{"formula": "NbSeSBr2", "sg": "P-1", "xc": "ML-r²SCAN+rVV10", "hole eff. mass [m₀]": 2.69}
{"formula": "non-crystalline Si-B-Al-O (cation ratio Si:B:Al = 54:29:17)", "xc": "ML-r²SCAN with HSE06's shift", "remark": "a learned potential made the glass; this method failed a lab check", "estimated Tauc gap [eV]": 7.42}
{"formula": "AgZrS(AsS4)", "sg": "C2/c", "xc": "ML-r2SCAN meta-GGA", "average electron effective mass [m₀]": 0.83}
{"formula": "nickel monoaluminide (110)/B-terminated scandium diboride (112̄1) interface", "xc": "ML-r²SCAN+rVV10", "remark": "this method failed a lab check", "interfacial work of separation [J/m^2]": 3.50}